According to ML-r2SCAN+rVV10, SiSeF8 (I-4) has a hole eff. mass of 11.2 m_0. At the ML model of a calculation of effective masses (r2SCAN on HSE06's structure, without spin-orbit coupling) level, Na2Hf2Ti4Tl4O15 (P-1) shows an average hole effective mass of 1.46 m_0. According to ML-r2SCAN+rVV10, C4H11N2O6P (P21) has a hole eff. mass of 10.7 m_0. According to ML-r²SCAN, Tl3BiSe3 (Pmm2) has a hole eff. mass of 0.38 m_0. According to ML-r2SCAN+U, PbMn2(N2O7)2 (P-1) has a hole eff. mass of 5.8 m_0. According to ML-r²SCAN, Sc4O3N2 (Cmcm) has a hole eff. mass of 0.93 m_0. At the ML-HSE06 with spin-orbit coupling where it matters, averaged at 300 K, over all directions level, Ca3Al2V8Te2S18 (F-43m) shows a direction-averaged hole mass from HSE06 of 8.0 m_0. At the ML-r2SCAN+rVV10 level, Sr4PtBi2 (I-42d) shows a hole eff. mass of 0.73 m_0.